## YCuTe2 in P3m1, Mg on Y's site
ML-HSE06 results
remark: further charges may be stable
transition level ε(-/0) measured from the VBM: 0.02 eV

## Ag7AuCu2GaIn4 in P4/mmm
ML-r2SCAN results
ω_p: 7.44 eV

## CsF6H8InN2 in Fm-3m
ML-r2SCAN results
effective hole mass: 8.9 m_0

## LaNaS2 in R-3m, V_Na
ML-r²SCAN with HSE06 band edges results
remark: further charges may be stable
transition level ε(-/0) measured from the VBM: 0.54 eV

## As2Mg in P2_1/c, (011)-oriented surface
ML-r²SCAN+rVV10 results
surface energy per unit area: 0.65 J m-2

## NaLiMg2Al(AsO4)3 in Iba2, (011) surface
ML-r2SCAN results
surface energy per unit area: 1.02 J m-2

## RaS2Se in P-42_1m
ML-r²SCAN+rVV10 results
CBM effective mass: 0.60 m_0

## H2MgN in P1
ML-r2SCAN results
E_f: -0.56 eV/atom

## BiCs4Na2P in P-6m2
ML-r²SCAN+rVV10 results
effective hole mass: 2.48 m_0

## PdO2 in Pnnm, (110) surface, from the bulk band edges
ML-r2SCAN results
ionization energy: 7.91 eV

## As2CuO10Ti2 in P2_1/c, (10-1)-oriented surface, from the bulk band edges
ML-r2SCAN results
ionization energy: 7.27 eV

## BeMg2PSbSe2Si in Pmm2, temperature: 300
ML-r2SCAN results
r2SCAN-BTE orientationally averaged lattice thermal conductivity at room temperature in the isotopically pure limit: 17.4 W/mK

## Cr2Te4Zr in Pmmm
ML-PBEsol results
ρ(300 K): 97 μΩ cm

## junction between Zn0.5625Mg0.4375S0.3125Se0.6875 and AlSb0.3125P0.6875 grown on In0.5Al0.5As(001)
ML-HSE06 with spin–orbit coupling results
remark: this method failed a lab check
CBO (AlP0.6875Sb0.3125 − Zn0.5625Mg0.4375S0.3125Se0.6875): -0.18 eV

## Ruddlesden–Popper O7Sn2Sr3 in Cmc2_1, (130)-oriented surface, from the bulk band edges
ML-r2SCAN results
ionization energy: 5.07 eV

## Be3Sn gate on a-HfO2
ML-r2SCAN results
remark: a learned potential made the glass
work of separation with slabs frozen at the interface geometry: 2.52 J m-2